Properties predicted by machine learning for known or invented materials (not simulated directly)

La4SiSeS2 [P2/m], (001) surface | ML-r2SCAN+rVV10 | surface energy 1.24 J m-2
Ir2Sr3C (110) [C2/c, #15] | ML-r²SCAN | E_vac − E_F 2.37 eV